Estimated by a model fitted to DFT

| Compound | Method | Remark | Ideal work of separation [J/m²] |
|---|---|---|---|
| interface between Ni(111) and MoC(10−11) | ML-predicted r2SCAN+rVV10 | this method has passed no lab check, and failed one on pairs that react | 4.1 |